Ga$_6$Rh$_5$Zn [P2$_1$]; ML-DFT (r2SCAN); ρ$_{0λ}$ product 20 ×10⁻¹⁶ Ω m²